Neural-network predictions for real and hypothetical materials

With ML-r2SCAN meta-GGA, we obtain for In₈C₃N₄ (R3̄m) (remark: without LO-TO splitting) a highest zone-center phonon frequency of 857 cm⁻¹.